{"compound": "La2Dy6Cd2Ni6Sn3", "space_group": "Pm, no. 6", "system": "v_Dy⁰, dysprosium chemical potential at its upper limit", "method": "ML-r2SCAN meta-GGA", "defect formation enthalpy ΔH_f [eV]": 2.87}